crystal	symmetry	case	theory	remark	result
W4GaGe7	I-4m2	(116) facet	ML-r2SCAN	-	E_surf 1.6 J/m2
Ca3Bi4(110) (Fdd2) covered by KF(100) (Fm-3m), lattice match 3	-	-	ML-r2SCAN+rVV10 with HSE06 band edges	-	ΔEv (KF relative to Ca3Bi4) -5.8 eV
Li3Fe2O5	Cc	-	ML-r2SCAN+U	-	electron band mass 6 m_0
Al3ScSi3	Cc	-	ML-r2SCAN	-	formation energy -0.2 eV atom⁻¹
Mg17Al3Ga9	P63/mmc	-	ML-r2SCAN	-	formation energy -0.1 eV atom⁻¹
Si–Al–Ca–B–O glass (22.3 at.% Si, 5.5 at.% Al, 4.7 at.% Ca, 4 at.% B and 63.5 at.% O)	-	-	ML-r2SCAN+rVV10	a learned potential made the glass	elastic modulus 64 GPa
Mo(110) on BeO(10−10) (wurtzite structure)	-	-	ML-r2SCAN+rVV10	this method failed a lab check	interfacial work of separation 1.1 J/m2
Mg3Al4Sb6	F-43m	Al and Sb on each other's sites, charge: 0	ML-r2SCAN+rVV10	-	ΔE for site exchange of a nearby atom pair 2.2 eV